crystal	functional	Φ_Bn [eV]
Zn (0001) bonded to fluorite-type ThO2 (111)	ML-r²SCAN+rVV10 with HSE06 band edges	2.4